rhombohedral Pd2NbSc (R-3m, rhombohedral) by ML-r²SCAN+rVV10 → bulk elastic modulus 156 GPa
monoclinic VMgBaSe5 (Cm, monoclinic) by ML-r²SCAN+D4 → estimated electronic band gap 0.0 eV
Sr4GaSi3 (Pmm2) by ML-r2SCAN meta-GGA → rigidity modulus 33 GPa
orthorhombic Pd10SnInY2 (Pmmm, orthorhombic) by ML-r2SCAN meta-GGA → formation energy -0.7 eV/atom
AlTiOx glass (Al:Ti = 79:21) by ML-r²SCAN+rVV10 (remark: a learned potential made the glass) → E 156 GPa
RbAgHfSe2S (Pnma) by ML-r2SCAN meta-GGA → ε∞ (r2SCAN) 6.7
largely disordered Ta3Pd gate on a-ZrO2 by ML-r2SCAN meta-GGA (remark: a learned potential made the glass) → unrelaxed work of separation 3.8 J m-2
tetragonal Al3AgSb2Se2 (P-4m2, tetragonal), Se antisite on the Sb site by ML-HSE06 hybrid DFT (remark: further charges may be stable) → E(+/0) - E_VBM 1.5 eV